La4Y2PdPt in Cmmm; ML-r²SCAN; reflectance (650 nm) 63.1 %